Rough figures, taken from calculations and perturbed at random

Crystal & Symmetry & System & Theory & Remark & Result \\
\hline
4H-silicon carbide & P6$_3$mc, #186 & ($\mathrm{O_{i}}$–$\mathrm{Ti_{Si}}$) defect complex & approximate HSE06 & - & (2-/0) charge transition level above the VBM 2.32 eV \\
monoclinic hafnium oxide & - & ($\mathrm{V_{O}}$–$\mathrm{Si_{Hf}}$) defect complex & approximate HSE06 & - & acceptor ionization energy (1-/0) 5.1 eV \\
sapphire (alumina) & - & ($\mathrm{V_{Al}}$–$\mathrm{Si_{Al}}$) defect complex & approximate HSE06 & Si_Al–v_Al can rearrange into a lower defect & (0/1+) charge transition level above the VBM 1.68 eV \\